Machine-learning estimates, not calculations

monoclinic HfO2, extra, interstitial carbon atom next to interstitial hydrogen / ML-estimated HSE06 (remark: shallow levels aren't counted) / (+1/-1) level measured from the valence band maximum: 3.12 eV